Rough figures, taken from calculations and perturbed at random.

If approximate HSE06 + spin-orbit coupling is used for B substituting for Si in plane 4 (site 1, 4 Si neighbors) at the a-Ti0.50Si0.50/Si interface, sample 23, the resulting segregation energy E_seg from the bulk is -0.7 eV.
The approximate r²SCAN (VASP, unrelaxed, cells: 4, k points: 2) data give the segregation energy E_seg from the bulk for P for Si in plane 1 (site 1, with 1 Ti, 1 Ge and 2 Si as neighbours) at a contact of amorphous Ti0.50(Si,Ge)0.50 on Si0.5Ge0.5, sample 3 as about -0.9 eV.
The approximate r²SCAN (VASP, relaxed) value of the segregation energy E_seg from the bulk for B for Si in plane 2 (site 1, with 1 Ti and 4 Si as neighbours) at a contact of amorphous Ti0.50Si0.50 on Si, sample 11 is about -0.35 eV.
In this work, the segregation energy E_seg from the bulk for As for Si in plane 1 (site 1, with 2 Ge and 2 Si as neighbours) at a contact of amorphous Ti0.33(Si,Ge)0.67 on Si0.5Ge0.5, sample 2 at the approximate r²SCAN (VASP, unrelaxed, k points: 4) level is -0.74 eV.
Note on the Sn_Si defect coordinated to 1 Ge and 3 Si at site 1 in plane 3 of Si0.5Ge0.5/a-Ti0.50(Si,Ge)0.50 junction sample 13: segregation energy E_seg from the bulk with approximate r²SCAN (Ansatz, on VASP's structure) is -0.10 eV.
For the segregation energy E_seg from the bulk of C substituting for Si on the film side of the interface between Si and amorphous Ti0.33Si0.67 (sample 3, site 10, coordinated by 4 Ti and 4 Si), approximate r²SCAN (VASP, relaxed) yields about -1.5 eV.
At the approximate r²SCAN (VASP, relaxed) level, the segregation energy E_seg from the bulk for the As-for-Ge substitution at plane 3, site 3 (2 Ge + 2 Si coordination) in a-Ti0.50(Si,Ge)0.50-on-Si0.5Ge0.5 contact sample 1 is about -0.7 eV.
For the segregation energy E_seg from the bulk for Ga substituting for Si in plane 3 (site 1, 4 Si neighbors) at the a-Zr0.50Si0.50/Si interface, sample 3, the approximate HSE06 (VASP, unrelaxed) value is -0.57 eV.
Approximate r²SCAN (VASP, relaxed) predicts the segregation energy E_seg from the bulk for substitutional Se on Ge site 11 (4 Ti neighbors) in the amorphous Ti0.50(Si,Ge)0.50 contact layer on Si0.5Ge0.5 (wide sample 9) to be -2.92 eV.
The approximate HSE06 + spin-orbit coupling data give the segregation energy E_seg from the bulk for Si-site Ga at the junction of amorphous Ti0.50Si0.50 with Si (wide sample no. 3, plane 2, site no. 6, local environment: 2 Ti, 4 Si) as about -1.25 eV.
For the segregation energy E_seg from the bulk for substitutional Sb on Si site 1 (1 Co and 3 Si neighbors) in layer 1 of the a-Co0.50Si0.50/Si interface (sample 2), the approximate HSE06 + spin-orbit coupling value is -1.11 eV.
Modelling the P_Si defect coordinated to 2 Ge and 2 Si at site 1 in plane 1 of Si0.5Ge0.5/a-Ti0.33(Si,Ge)0.67 junction sample 2 with approximate HSE06 (VASP, unrelaxed, k points: 2), one finds that the segregation energy E_seg from the bulk is -1.11 eV.
The short answer is that the approximate HSE06 + spin-orbit coupling segregation energy E_seg from the bulk for B for Si in the film (site 10, with 6 Ti and 1 Si as neighbours) at a contact of amorphous Ti0.50Si0.50 on Si, sample 17 is about -0.97 eV.
The predicted segregation energy E_seg from the bulk for substitutional Se on Si site 2 (2 Ti and 3 Si neighbors) in layer 2 of the a-Ti0.50Si0.50/Si interface (sample 14), using approximate HSE06 + spin-orbit coupling, is -2.12 eV.
Next is P for Si in plane 5 (site 1, with 4 Si as neighbours) at a contact of amorphous Ti0.50Si0.50 on Si, sample 17, where approximate r²SCAN (VASP, unrelaxed, k points: 10) puts the segregation energy E_seg from the bulk at about -0.09 eV.
The approximate r²SCAN (VASP, relaxed, spin orbit: False) result for the segregation energy E_seg from the bulk of the Sb_Si defect coordinated to 2 Ge and 2 Si at site 1 in plane 3 of Si0.5Ge0.5/a-Ti0.50(Si,Ge)0.50 junction sample 1 is about -0.67 eV.
The approximate r²SCAN (VASP, relaxed, k points: 4) result for the segregation energy E_seg from the bulk of As substituting for Si in plane 2 (site 1, 4 Si neighbors) at the a-Ni0.50Si0.50/Si interface, sample 3 is -0.9 eV.
